Machine-learning estimates, not calculations

crystal & method & work of separation [J m⁻²] \\
\hline
cubic HoTl(100)/cubic ZrC(100) & ML-r²SCAN+rVV10 & 2.6 \\